Calculated results with some random noise added

The F-N pair (FO–NO) in HZO (Pc) (atomically ordered alloy) was studied in approximate HSE06, where its binding energy (positive if they attract) (F_O(-1) + N_O(-1) → F_O–N_O(-2)) equals -0.06 eV.

Within approximate HSE06, the Cl-Si pair (ClO–SiAl) in alpha-alumina is found to have a binding energy (positive if they attract) (Fermi level at mid-gap) of -0.58 eV.

Within approximate HSE06, N on O's site next to Zn on Ga's site in β-Ga2O3 (C2/m) (remark: N_O–Zn_Ga(+1) is lower with its parts further apart; N_O–Zn_Ga(+1) has rearranged away from the named sites; the host may rearrange around N_O–Zn_Ga(+1)) is found to have a binding energy (positive if they attract) (N_O(+2) + Zn_Ga(-1) → N_O–Zn_Ga(+1)) of 1.12 eV.

Within approximate HSE06, the Nb-O pair (Nb<sub>Hf</sub>–O<sub>i</sub>) in monoclinic hafnium oxide (P2<sub>1</sub>/c) is found to have a binding energy (positive if they attract) (Fermi level at the host's own trapped hole's level) of -1.27 eV.

The N-N pair (NP–NP) in zinc blende gallium phosphide was studied in approximate HSE06, where its binding energy (positive if they attract) (N_P(0) + N_P(0) → N_P–N_P(0)) equals 0.56 eV.

Within approximate HSE06, the O-Si pair (ON–SiAl) in wurtzite aluminum nitride is found to have a binding energy (positive if they attract) (O_N(-1) + Si_Al(+1) + e⁻ → O_N–Si_Al(-1)) of 1.46 eV.

Si on Ga's site next to a vacancy of As in zinc-blende GaAs (F-43m) was studied in approximate HSE06 (remark: Si_Ga–v_As can rearrange into a lower defect; v_As can rearrange into a lower defect), where its binding energy (positive if they attract) (Si_Ga(+1) + v_As(-1) → Si_Ga–v_As(0)) equals 0.38 eV.

Within approximate HSE06, Cl on S's site next to interstitial H in 2H-MoS2 (P63/mmc) is found to have a binding energy (positive if they attract) (between neutral defects) of 0.72 eV.

Within approximate HSE06, Ca on Zr's site next to Mg on Zr's site in monoclinic ZrO2 (P21/c) (remark: the host may rearrange around Ca_Zr–Mg_Zr(-2)) is found to have a binding energy (positive if they attract) (Ca_Zr(-2) + Mg_Zr(0) → Ca_Zr–Mg_Zr(-2)) of 1.25 eV.

The B-Be pair (BC–BeSi) in 4H-silicon carbide (P6<sub>3</sub>mc) was studied in approximate HSE06 (remark: B_C–Be_Si(+3) can rearrange into a lower defect; B_C–Be_Si can rearrange into a lower defect), where its binding energy (positive if they attract) (B_C(+1) + Be_Si(0) + 2 h⁺ → B_C–Be_Si(+3)) equals 4 eV.

The N-vacancy pair (NO–VO) in periclase (magnesium oxide) was studied in approximate HSE06 (remark: N_O–v_O(+5) may not be converged), where its binding energy (positive if they attract) (N_O(+3) + v_O(+2) → N_O–v_O(+5)) equals -1.15 eV.

Within approximate HSE06, B on Ga's site next to interstitial Be in wurtzite GaN (P63mc) is found to have a binding energy (positive if they attract) (between neutral defects) of 1.27 eV.